Estimated by a model fitted to DFT

2H-WSe2, defect pair of a Mn-for-W substitution and a Nb-for-W substitution (MnW–NbW) by ML-predicted hybrid DFT (HSE06) (remark: shallow levels aren't counted) => transition level above valence band (0/-1) 0.99 eV
monoclinic ZrO2, defect pair of a W-for-Zr substitution and F at an interstitial site (W_Zr–F_i) by ML-estimated hybrid DFT (HSE06) (remark: shallow levels aren't counted) => transition level above valence band (+1/0) 3.15 eV
diamond (C), defect pair of a lattice vacancy and N at an interstitial site (Vac_C–N_i) by ML-predicted hybrid DFT (HSE06) => binding energy (positive if they attract) (Fermi level at mid-gap) 6.15 eV
monoclinic HfO2, defect pair of a W-for-Hf substitution and C at an interstitial site (W_Hf–C_i) by ML-hybrid DFT (HSE06) => binding energy (positive if they attract) (W_Hf(+1) + C_i(+1) → W_Hf–C_i(+2)) 0.82 eV
α-quartz SiO2 (P3221), Cu on Si's site next to Ge on Si's site by surrogate hybrid DFT (HSE06) => binding energy (positive if they attract) (Cu_Si(-2) + Ge_Si(0) → Cu_Si–Ge_Si(-2)) 0.19 eV
CdTe (F-43m), vanadium migration by the interstitial mechanism, zinc-blende, charge +2 by surrogate hybrid DFT (HSE06) => migration barrier 1.01 eV
diamond-cubic Ge, defect pair of a substitutional Si dopant and C at an interstitial site (Si_Ge–C_i) by ML-estimated hybrid DFT (HSE06) (remark: shallow levels aren't counted) => transition level above valence band (+1/0) 0.04 eV
h-BN, defect pair of a Cl-for-N substitution and a Sn-for-B substitution (ClN–SnB) by ML-hybrid DFT (HSE06) (remark: shallow levels aren't counted) => transition level below conduction band (0/-1) 0.69 eV
rhombohedral LaAlO3, defect pair of a F-for-O substitution and a W-for-Al substitution (FO–WAl) by surrogate hybrid DFT (HSE06) (remark: shallow levels aren't counted) => transition level below conduction band (0/-1) 0.2 eV
Cu2O (Pn-3m), Sb migration by the interstitial mechanism, cuprite, charge +1 by ML-predicted DFT (r2SCAN) => migration barrier 0.69 eV
rutile GeO2 (P42/mnm), C on O's site next to C on O's site by ML-predicted hybrid DFT (HSE06) => binding energy (positive if they attract) (C_O(0) + C_O(+2) → C_O–C_O(+2)) 4.83 eV
α-Al2O3, defect pair of a Ga-for-Al substitution and Mn at an interstitial site (Ga_Al–Mn_i) by surrogate hybrid DFT (HSE06) => binding energy (positive if they attract) (between neutral defects) 0.31 eV
MgO (Fm-3m), Nb migration by the vacancy mechanism, rock-salt, on Mg's site, paired with a vacancy of Mg, charge +1 by ML-predicted DFT (r2SCAN) => migration barrier 3.57 eV
hafnon (HfSiO4), defect pair of Fe at an interstitial site and H at an interstitial site (Fe_i–H_i) by ML-predicted hybrid DFT (HSE06) (remark: shallow levels aren't counted) => transition level above valence band (+2/+1) 3.31 eV
YOF (R-3m), Hf migration by the interstitial mechanism, rhombohedral, charge +4 by ML-estimated DFT (r2SCAN) => migration barrier 2.13 eV
TiO2 (P42/mnm), P migration by the interstitial mechanism, rutile, charge +3 by ML-DFT (r2SCAN) => migration barrier 1.27 eV
beta-Si3N4 (P63/m), defect pair of an Y-for-Si substitution and Li at an interstitial site (Y_Si–Li_i) by estimated hybrid DFT (HSE06) => binding energy (positive if they attract) (between neutral defects) 5.33 eV
SnO2 (P42/mnm), N diffusing interstitially, rutile, charge state -3 by ML-hybrid DFT (HSE06) => migration barrier 1.59 eV
cubic Sc2O3 (Ia-3), defect pair of Cl at an interstitial site and Cl at an interstitial site (Cl_i–Cl_i) by estimated hybrid DFT (HSE06) (remark: shallow levels aren't counted) => transition level above valence band (+1/0) 3.03 eV
ZnS (F-43m), diffusion of Zn-site Zr via Zn vacancies, zinc-blende, charge state -2 by ML-estimated DFT (r2SCAN) => migration barrier 1.68 eV
2H-MoS2 (P63/mmc), defect pair of a F-for-S substitution and a P-for-Mo substitution (FS–PMo) by ML-predicted hybrid DFT (HSE06) => binding energy (positive if they attract) (between neutral defects) 1.37 eV
GaAs (F-43m), diffusion of As-site P via As vacancies, zinc-blende, charge state -3 by ML-DFT (r2SCAN) => migration barrier 2.78 eV
BeO (P63mc), As diffusing interstitially, wurtzite, charge state +1 by estimated DFT (r2SCAN) => migration barrier 1.3 eV
zinc-blende ZnSe (F-43m), defect pair of a Ga-for-Zn substitution and C at an interstitial site (Ga_Zn–C_i) by ML-hybrid DFT (HSE06) => binding energy (positive if they attract) (Ga_Zn(+1) + C_i(+2) → Ga_Zn–C_i(+3)) -0.67 eV
zincite (ZnO), defect pair of an As-for-O substitution and a Sn-for-Zn substitution (AsO–SnZn) by ML-predicted hybrid DFT (HSE06) (remark: shallow levels aren't counted) => transition level above valence band (+2/+1) 0.45 eV
A-La2O3, defect pair of a Mg-for-La substitution and a P-for-La substitution (MgLa–PLa) by surrogate hybrid DFT (HSE06) (remark: shallow levels aren't counted) => transition level above valence band (+1/-1) 3.9 eV
4H-SiC (P63mc), Sc on Si's site next to Te on C's site by surrogate hybrid DFT (HSE06) => binding energy (positive if they attract) (Sc_Si(-1) + Te_C(0) → Sc_Si–Te_C(-1)) 0.49 eV
HfZrO4 (Pc), defect pair of a Mn-for-Hf substitution and a N-for-O substitution (MnHf–NO), atomically ordered alloy by estimated hybrid DFT (HSE06) (remark: shallow levels aren't counted) => transition level above valence band (-2/-3) 3.27 eV
wurtzite AlN (P63mc), N on Al's site next to interstitial Li by ML-estimated hybrid DFT (HSE06) => binding energy (positive if they attract) (N_Al(-4) + Li_i(+1) → N_Al–Li_i(-3)) 4.21 eV
monoclinic Ga2O3, defect pair of a Ca-for-Ga substitution and Cu at an interstitial site (Ca_Ga–Cu_i) by ML-estimated hybrid DFT (HSE06) (remark: shallow levels aren't counted) => transition level above valence band (+1/0) 2.28 eV
alpha-CaF2, defect pair of an Ag-for-Ca substitution and a N-for-F substitution (AgCa–NF) by ML-predicted hybrid DFT (HSE06) => binding energy (positive if they attract) (Ag_Ca(0) + N_F(+3) → Ag_Ca–N_F(+3)) 1.29 eV
Si (Fd-3m), vanadium migration by the vacancy mechanism, diamond-cubic, on Si's site, paired with a vacancy of Si, charge 0 by ML-hybrid DFT (HSE06) => migration barrier 1.7 eV